At the ML-r2SCAN+rVV10 level, amorphous Al0.49Hf0.26Nb0.16Si0.09Ox (remark: a learned potential made the glass) shows an energy of formation of -3.26 eV/atom.
According to ML-r2SCAN+rVV10, amorphous titanium hafnium oxide (Hf/(Ti+Hf) = 0.2) (remark: a learned potential made the glass) has an energy of formation of -3.39 eV/atom.
According to ML-r2SCAN+rVV10, amorphous Ga0.44Al0.38Si0.18Ox (remark: a learned potential made the glass) has an energy of formation of -2.61 eV/atom.
According to ML-r2SCAN+rVV10, amorphous Zn0.3Ga0.27Ge0.24In0.19Ox (remark: a learned potential made the glass) has an energy of formation of -1.78 eV/atom.
According to ML-r2SCAN+rVV10, amorphous zirconium silicon titanium oxide (Si/(Zr+Si+Ti) = 0.32, Ti/(Zr+Si+Ti) = 0.23) (remark: a learned potential made the glass) has an energy of formation of -3.34 eV/atom.
According to ML-r2SCAN+rVV10, amorphous Zr0.37Hf0.33P0.16Lu0.14Ox (remark: a learned potential made the glass) has an energy of formation of -3.51 eV/atom.
At the ML-r2SCAN+rVV10 level, amorphous Ge24In60S16 (remark: a learned potential made the glass) shows an energy of formation of -0.10 eV/atom.
At the ML-r2SCAN+rVV10 level, amorphous HfPSiOx (Hf:P:Si = 81:11:8) (remark: a learned potential made the glass) shows an energy of formation of -3.51 eV/atom.
At the ML-r²SCAN level, nickel-titanium glass (70 at.% Ni and 30 at.% Ti) (remark: a learned potential made the glass) shows an energy of formation of -0.29 eV/atom.
At the ML-r²SCAN level, amorphous Co83Ge12P5 (remark: a learned potential made the glass) shows an energy of formation of 0.03 eV/atom.
According to ML-r2SCAN+rVV10, amorphous Sn57Nb24Hf19 oxide (remark: a learned potential made the glass) has an energy of formation of -2.40 eV/atom.
According to ML-r2SCAN+rVV10, amorphous In–Si–Te–S (17 at.% In, 8 at.% Si, 44 at.% Te and 31 at.% S) (remark: a learned potential made the glass) has an energy of formation of -0.31 eV/atom.
According to ML-r²SCAN, amorphous Zr74Al26 (remark: a learned potential made the glass) has an energy of formation of -0.15 eV/atom.
At the ML-r2SCAN+rVV10 level, amorphous boron-tellurium (60 at.% B and 40 at.% Te) (remark: a learned potential made the glass) shows an energy of formation of 0.08 eV/atom.
According to ML-r2SCAN+rVV10, amorphous Ge–Te–Se–S (40 at.% Ge, 21 at.% Te, 17 at.% Se and 22 at.% S) (remark: a learned potential made the glass) has an energy of formation of -0.11 eV/atom.
At the ML-r2SCAN+rVV10 level, amorphous Y58Al42 oxynitride with 30% N (remark: a learned potential made the glass) shows an energy of formation of -2.93 eV/atom.
At the ML-r2SCAN+rVV10 level, amorphous Al53Ni27Si20 oxide (remark: a learned potential made the glass) shows an energy of formation of -2.84 eV/atom.
According to ML-r2SCAN+rVV10, amorphous Ta0.61Y0.39Ox (remark: a learned potential made the glass) has an energy of formation of -3.37 eV/atom.
At the ML-r²SCAN level, Co–Zr–Al glass (87 at.% Co, 9 at.% Zr and 4 at.% Al) (remark: a learned potential made the glass) shows an energy of formation of 0.01 eV/atom.
At the ML-r2SCAN+rVV10 level, amorphous indium gallium zinc oxide (In0.48Ga0.34Zn0.18O1.41) (remark: a learned potential made the glass) shows an energy of formation of -1.82 eV/atom.
According to ML-r2SCAN+rVV10, amorphous hafnium titanium germanium oxide (Ti/(Hf+Ti+Ge) = 0.11, Ge/(Hf+Ti+Ge) = 0.09) (remark: a learned potential made the glass) has an energy of formation of -3.51 eV/atom.
At the ML-r2SCAN+rVV10 level, amorphous Ge–Si–Te–Se (6 at.% Ge, 17 at.% Si, 42 at.% Te and 35 at.% Se) (remark: a learned potential made the glass) shows an energy of formation of -0.13 eV/atom.
At the ML-r2SCAN+rVV10 level, amorphous Si61B23Al16 oxynitride with 19% N (remark: a learned potential made the glass) shows an energy of formation of -2.48 eV/atom.
According to ML-r2SCAN+rVV10, amorphous Hf0.56Si0.34Al0.1Ox (remark: a learned potential made the glass) has an energy of formation of -3.38 eV/atom.
At the ML-r2SCAN+rVV10 level, amorphous Bi0.47Si0.39Pb0.14Ox (remark: a learned potential made the glass) shows an energy of formation of -2.06 eV/atom.
According to ML-r2SCAN+rVV10, amorphous Al48P36Ba16 oxide (remark: a learned potential made the glass) has an energy of formation of -3.01 eV/atom.
According to ML-r2SCAN+rVV10, amorphous Ba–H (94 at.% Ba and 6 at.% H, ρ = 1.777 g/cm³) (remark: a learned potential made the glass) has an energy of formation of -0.15 eV/atom.
According to ML-r²SCAN, Zr–Ti–Ni–In glass (30 at.% Zr, 28 at.% Ti, 22 at.% Ni and 20 at.% In) (remark: a learned potential made the glass) has an energy of formation of -0.16 eV/atom.
At the ML-r2SCAN+rVV10 level, amorphous Zr–As–Te (20 at.% Zr, 38 at.% As and 42 at.% Te) (remark: a learned potential made the glass) shows an energy of formation of -0.28 eV/atom.
At the ML-r2SCAN+rVV10 level, amorphous Zr0.68Y0.32Ox (remark: a learned potential made the glass) shows an energy of formation of -3.74 eV/atom.
At the ML-r²SCAN level, Fe–Y–Co glass (62 at.% Fe, 19 at.% Y and 19 at.% Co) (remark: a learned potential made the glass) shows an energy of formation of 0.08 eV/atom.
According to ML-r2SCAN+rVV10, amorphous Bi77Zr23 oxide (remark: a learned potential made the glass) has an energy of formation of -1.91 eV/atom.